Estimates for ideal, clean interfaces

| crystal | theory | ideal work of separation (W_sep) [J/m2] |
|---|---|---|
| P4/mmm Ba2Nb5O9(001) on I4/mcm Ir3Si(001) | ML-r²SCAN+rVV10 | 2.28 |